| formula | symmetry | case | theory | defect formation enthalpy ΔH$_{f}$ [eV] |
|---|---|---|---|---|
| indium(II) sulfide | Pnnm | neutral point defect V$_{\mathrm{In}}$, In-rich | ML-r²SCAN+rVV10 | 3.80 |
| Sc$_{7}$Ga$_{2}$O$_{2}$ | Imm2 | neutral point defect V$_{\mathrm{Ga}}$, Ga-rich | ML-DFT (r2SCAN) | 3.02 |
| La6InSn2 | P-62m | neutral In vacancy, In-rich | ML-DFT (r2SCAN) | 2.14 |
| Mn$_{7}$Bi$_{16}$Te$_{31}$ | Pbam | neutral point defect V$_{\mathrm{Te}}$, Te-rich | ML-r²SCAN+rVV10 | 1.51 |
| ScTi5In3 | C2/m | neutral In vacancy, In-rich | ML-DFT (r2SCAN) | 2.80 |
| Y$_{3}$SiN$_{2}$ | P6$_{3}$/mmc | neutral point defect V$_{\mathrm{N}}$, N-rich | ML-DFT (r2SCAN) | 4.38 |
| Au5Zn5Al2 | R-3m | neutral Zn vacancy, Zn-rich | ML-DFT (r2SCAN) | 0.42 |
| LiB$_{28}$N$_{28}$ | P2/m | neutral point defect V$_{\mathrm{B}}$, B-rich | ML-DFT (r2SCAN) | 2.61 |
| SrAcVBi$_{4}$O$_{11}$ | Pm | neutral point defect Vac$_{\mathrm{O}}$, O-rich | ML-hybrid DFT (HSE06) | 3.15 |
| SnAsS | P2$_{1}$3 | neutral point defect V$_{\mathrm{Sn}}$, Sn-rich | ML-DFT (r2SCAN) | 0.77 |
| Ti$_{5}$O$_{2}$C$_{5}$ | C2/m | neutral point defect V$_{\mathrm{C}}$, C-rich | ML-DFT (r2SCAN) | -0.10 |
| Ga$_{2}$SiS | I$\bar{4}$2d | neutral point defect V$_{\mathrm{S}}$, S-rich | ML-DFT (r2SCAN) | 3.62 |